These calculated values have been blurred a little, so none is exact

{"compound": "beta-Ga2O3", "space_group": "C2/m", "system": "substitutional Cl on the O site paired with substitutional Ca on the Ga site", "method": "approximate hybrid DFT (HSE06)", "Eb for (Ca(Ga)-Cl(O))⁰ formed from Ca(Ga)⁻ + Cl(O)⁺ (energy cost of separating the pair) [eV]": 0.89}
{"compound": "diamond cubic Si", "space_group": "Fd-3m", "system": "Au on Si's site next to Ga on Si's site", "method": "approximate hybrid DFT (HSE06)", "(−/0) defect level above the top of the valence band [eV]": 0.25}
{"compound": "monoclinic HfO2", "system": "substitutional Zr on the Hf site paired with substitutional Sc on the Hf site", "method": "approximate hybrid DFT (HSE06)", "Eb for (Sc(Hf)-Zr(Hf))⁰ formed from Sc(Hf)⁰ + Zr(Hf)⁰ (energy cost of separating the pair) [eV]": -0.36}
{"compound": "ordered Hf0.5Zr0.5O2", "space_group": "Pc", "system": "substitutional Y on the Zr site paired with substitutional La on the Zr site, alloy with ordered site occupancy", "method": "approximate hybrid DFT (HSE06)", "remark": "the host may rearrange around La_Zr–Y_Zr(+2); the host may rearrange around La_Zr(+2); the host may rearrange around Y_Zr(+1)", "Eb for Fermi level at the host's own trapped hole's level (energy cost of separating the pair) [eV]": 0.46}
{"compound": "4H-SiC", "system": "substitutional Be on the Si site paired with substitutional Al on the Si site", "method": "approximate hybrid DFT (HSE06)", "Eb for EF at midgap (energy cost of separating the pair) [eV]": -0.56}
{"compound": "monoclinic ZrO2", "system": "substitutional Hf on the Zr site paired with substitutional C on the O site", "method": "approximate hybrid DFT (HSE06)", "Eb for neutral defects (energy cost of separating the pair) [eV]": -0.46}
{"compound": "α-Al2O3", "space_group": "R-3c", "system": "native O interstitial paired with substitutional Si on the Al site", "method": "approximate hybrid DFT (HSE06)", "(−/+) defect level above the top of the valence band [eV]": 4.31}
{"compound": "alpha-GaN", "system": "substitutional Si on the Ga site paired with substitutional C on the Ga site", "method": "approximate hybrid DFT (HSE06)", "(+/2+) defect level above the top of the valence band [eV]": 2.24}